Surrogate-model predictions

formula  theory  remark  interface separation energy [J/m²]
SrGeTeO$_6$(0001)/TlAgTe(001) interface  ML-predicted r2SCAN+rVV10  -  1.13
Cu$_2$SiSe$_3$(010)/KHgF$_3$(110) interface  ML-predicted r2SCAN+rVV10  -  0.95
LaRu$_2$(110)/Gd$_3$NbO$_7$(100) interface  ML-predicted r2SCAN+rVV10  this method failed a lab check: work of separation  2.33
Pm-3m YZn(111) on R-3c Ti2O3(0001)  ML-predicted r2SCAN+rVV10  -  2.99